crystal & space group & functional & compressional wave velocity [km/s] \\
\hline
SbPdAs$_2$ & Cmcm & ML-r2SCAN & 4.12 \\
Tm2AlFeGe2 & I222 & ML-r2SCAN & 4.57 \\
Au$_9$AgAl$_2$ & P4/mmm & ML-r2SCAN & 3.23 \\
Zr$_2$AuSc$_4$Se & P2/m & ML-r2SCAN+rVV10 & 4.78 \\
In$_2$Ca$_{15}$Ba$_3$Ge$_3$ & P4/nmm & ML-r2SCAN & 4.00 \\
Ta$_3$Y$_2$Si$_4$ & P2$_1$/c & ML-r2SCAN & 5.86 \\
Yb$_4$Li$_4$Si$_3$GeO$_{16}$ & P1 & ML-r2SCAN & 5.80 \\
FeCa$_2$PO$_6$ & P2$_1$/c & ML-r2SCAN+U & 8.54 \\
MnNbNi3Sb2 & F-43m & ML-r2SCAN & 5.31 \\
InTi$_4$Te$_4$Se$_4$ & Amm2 & ML-r2SCAN & 3.32 \\
Pt$_6$Pd$_2$Ni & C2/m & ML-r2SCAN & 4.30 \\
Tl$_6$OBr$_4$ & P4/mnc & ML-r2SCAN+rVV10 & 2.08 \\